Machine-learning estimates, not calculations

orthorhombic hafnium oxide (HfO<sub>2</sub>) [Pca2<sub>1</sub>, No. 29], pair made of a substitutional Si impurity at the Hf site and a substitutional Ag impurity at the Hf site (Si<sub>Hf</sub>–Ag<sub>Hf</sub>) by ML-estimated HSE06 (remark: shallow levels aren't counted) → transition level ε(-1/-2) measured from the VBM 1.8 eV
sapphire (alumina), pair made of F at an interstitial site and a substitutional Mg impurity at the Al site (F<sub>i</sub>–Mg<sub>Al</sub>) by ML-estimated HSE06 (remark: shallow levels aren't counted) → transition level ε(-1/-2) measured from the VBM 2.47 eV